Estimates, from a fitted model

For each compound: ML-estimated θ_D [K]; ML-estimated enthalpy of formation from the elements [eV/atom]; ML-estimated thermal conductivity [W/(m K)]; ML-estimated atomic volume Ω [Å³]
Bi0.19PdPb1.81 (I4/mcm) is 159 -0.26 13.7 23.5
Tl2AlTeBr9 is 105 -0.86 0.320 34.5
ZrNiN is 488 -1.21 16.7 11.83
NaEu(FeAs)4 is 259 -0.49 2.22 17.85
ZnC6 is 599 0.15 70 9.58
Sr2LuIrO6 is 387 -2.64 2.70 13.40
LaCdPO is 321 -1.99 3.43 19.93
CeHfZrTaV (Im-3m) is 175 -0.07 10.2 22.2
VGaOs2 is 381 -0.31 19.5 13.64
LaNbSb3 (Pbcm) is 235 -0.77 10.5 25.9
TmCuGe2 (P4/nmm) is 308 -0.57 19.4 17.83
Mo5Pt3 is 369 -0.25 15.6 15.27
EuPdSb0.85Zn0.15 is 193 -1.05 5.01 24.0
K4SmFeC3O11 is 378 -2.16 1.96 14.05
SrNi2P1.96As0.04 is 332 -0.84 21.5 16.60
Zr0.05Pt0.95 is 240 -0.13 36.8 15.56